Estimates, from a fitted model

ML-estimated formation enthalpy [eV/atom]:
Rh2NiO4, -1.04
Cr3Sb, -0.05
ZrTa4CuSn3, -0.27
YSbO4, -2.70
SiS3, -0.63
Ni4Sb3, -0.28
Sb5Rh3, -0.44
Cd2Sn (space group Fm-3m), -0.01